Note: every value here is a machine-learned estimate of the named method's result; none was calculated or measured. Some random noise has been added.

ML-predicted r2SCAN | the alpha-FeSi2 (tetragonal)/Si(001) interface with Nb at an interstitial site (remark: an idealized interface) | segregation energy (dopant energy at the best interface site minus that inside the semiconductor) | about -1.65 eV
Question: For Sb(0001) on ruthenium diboride-type RuB2(110) with an amount of Cl equivalent to 1.12 ML trapped beneath the film (remark: this method has passed no lab check, and failed one on pairs that react), what is the relaxed separation energy per unit area in ML-predicted r2SCAN+rVV10? Answer: about 0.42 J/m2.
The ML-predicted HSE06 value of the complex binding energy (sum of the two neutral formation energies minus that of the neutral pair) for a complex of a single B vacancy and the Y-on-B substitution at nearest-neighbour separation in bulk hexagonal BN is 4.0 eV.
The ML-predicted HSE06 prediction for the pair binding energy of the Hf-on-Zn substitution adjacent to O substituting for Se in zinc-blende ZnSe (remark: all defects neutral) is 2.0 eV.
